Task: estimate the ML-r2SCAN with HSE06 band edges result for nickel on the copper site in GaIn₂Cu₃Se₆ (C2, #5) (in the growth that favours it most) (remark: further charges may be stable).
Answer: ΔHf (EF = E_VBM + Eg/2) 0.32 eV

Task: estimate the ML-DFT (r2SCAN) result for MoPO₄·H₂O (C2/c, #15) (remark: without LO-TO splitting).
Answer: highest phonon wavenumber at q = 0 (without LO–TO splitting) 3236 cm-1

Q: What does ML-DFT (r2SCAN) give for Ni₃Tl₂S₄ (P1, #1)?
A: The static dielectric constant is 26.3.

Q: What does ML-r2SCAN with HSE06 band edges give for a ScFe₂/6H-SiC (0001) Schottky contact (remark: this method failed a lab check)?
A: The n-type Schottky barrier is 1.01 eV.